Estimates, from a fitted model

# ML-estimated band-gap energy [electronvolts]; ML-estimated formation energy [eV/atom]; ML-estimated mean atomic volume [Å³ per atom]
Mn0.36Zn0.64GaN2 (Pna21): 2.41 -0.52 11.44
Ca₂SrOsS₆: 1.06 -1.5 22.1
Ce₆Si₄Se₁₇I₂Cl₄: 2.02 -1.5 27.7
K₃Al₃Ge₇Se₂₀: 2.40 -0.72 27.1
H5N4.2C1.8SeBr3: 2.85 0.03 15.12
TaCu₃S₃.₈Sc₀.₂: 2.68 -0.78 19.89
CuIn₀.₉₄Ga₀.₀₆Se₂: 1.04 -0.52 24.1
Sr₀.₉₈Ba₀.₀₂SmCuTe₃: 1.29 -1.4 29.9
Tl₂CdGeSe₄: 1.46 -0.46 27.1
K₀.₁₆Rb₁.₈₄Zn₃S₄: 3.66 -1.2 24.1
CoSbO: 0.73 -0.9 14.13
Cs₂Sr₂Ag₃Se₃F₁₅: 3.69 -2.3 17.78
Ag5As(S2Br)2: 1.92 -0.24 22.8
orthorhombic CuS₄Cl₂O₄ (Pnma, No. 62): 2.46 -0.72 19.48
Ca₀.₉₈Ba₀.₀₂Te: 3.81 -1.9 32.3
La4AlBi0.2Sb0.8S9: 2.15 -1.9 24.1
Na₂EuGeS₄: 2.55 -1.4 23.3
SrEuGeS4: 2.34 -1.7 25.0
CaAl₂S₃.₈Se₀.₂: 4.47 -1.7 22.1
Zn₀.₉₆Mn₀.₀₄Ga₂Se₄: 2.43 -0.79 24.0
Hf₃N₃.₇₆As₀.₂₄: 1.79 -1.8 11.55
LiCaCl₃: 7.71 -2.5 22.7
MnCr₂PbS₅: 0.87 -0.9 18.90
Ba₆As₂₃: 0.92 -0.62 27.8
Ge₀.₀₅Si₁.₉₅H₂O₃: 7.30 -2.0 12.73
LaGeNO₂: 3.69 -2.3 14.74
BaV₁.₈P₀.₂SeO₈: 2.36 -2.3 14.23
PRuSe: 1.10 -0.59 16.21
SiPdAs: 0.85 -0.38 16.90
hexagonal CaFeBO₃F₂ (P-62c, No. 190): 2.82 -2.9 11.35
GaN₀.₉₂O₀.₀₈: 3.19 -0.79 11.51
SbBiRh: 0.41 -0.32 22.7